Estimated by a model fitted to DFT

When P4/mmm CoPt(001) on Fm-3m CaO(100) is calculated with ML-estimated r²SCAN+rVV10 (remark: this method failed a lab check: work of separation), the interfacial work of separation is 1.01 J/m2.
When Pnma Pt2Ge3(201) on R-3m Pt2Te3(0001) is calculated with ML-estimated r²SCAN+rVV10, the interfacial work of separation is 0.79 J/m2.